# Approximate values from a learned model (not calculations)

formula & space group & system & theory & surface energy γ [J m-2] \\
\hline
(0001)-oriented Ca$_2$CdO$_4$Sr surface & R$\bar{3}$m, no. 166 & - & ML-r2SCAN & 1.15 \\
(311)-oriented NaO$_9$P$_3$Rb$_2$ surface & P2$_1$3, no. 198 & - & ML-r2SCAN & 0.36 \\
Ba2SiN2 & Cmce & (001) surface & ML-r2SCAN & 0.47 \\
(031)-oriented NiThY$_2$ surface & Pnma, no. 62 & - & ML-r2SCAN & 1.17 \\
(112)-oriented AlCaInS$_4$ surface & Cmcm, no. 63 & - & ML-r2SCAN & 0.44 \\
(10$\bar{1}$2)-oriented Mo$_{15}$Nb$_{15}$Re$_6$Ta$_4$Zr$_{20}$ surface & P3m1, no. 156 & - & ML-r2SCAN & 2.60 \\
(111)-oriented Ba$_3$CdO$_{14}$Ti$_4$ surface & C2, no. 5 & - & ML-r2SCAN & 0.76 \\
V5O2 & C2/m & (100) surface & ML-r2SCAN & 2.04 \\
(0001)-oriented Cu$_3$GeLi$_2$ surface & P6$_3$/mmc, no. 194 & - & ML-r2SCAN & 1.06 \\
(11$\bar{2}$1)-oriented Be$_3$SeTa$_2$ surface & P6$_3$/mmc, no. 194 & - & ML-r2SCAN & 1.67 \\
Y7Rh2Pd2 & Imm2 & (001) surface & ML-r2SCAN & 1.06 \\
(001)-oriented AgCd$_2$GaTe$_4$ surface & I$\bar{4}$2m, no. 121 & - & ML-r2SCAN+rVV10 & 0.45 \\